Formula & Symmetry & Theory & Remark & Result \\
\hline
La$_5$Bi$_4$Sb$_2$As$_2$ & P$\bar{6}$2m, hexagonal & ML-r2SCAN+rVV10 & - & shear modulus 30.7 GPa \\
interface between Be$_{0.8}$Si$_{0.2}$O$_{1.2}$ and 4H-SiC & - & ML-r2SCAN with hybrid band edges & a learned potential made the glass; this method failed a lab check & electron barrier 2.21 eV \\
MoSi$_2$(101) (I4/mmm) on a NbO(100) (Pm$\bar{3}$m) substrate & - & ML-r2SCAN+rVV10 & this method failed a lab check & work of separation 3.69 J/m² \\
GeMnCoNiSb$_2$ & R3m, rhombohedral & ML-r2SCAN & - & bulk modulus 106 GPa \\